Q: What does ML-r2SCAN on a learned potential's paths give for V_Cu migration in Cu3TaOSe3 (space group #160) (ion charge: 1, path: the easiest)?
A: The migration barrier is 0.74 eV.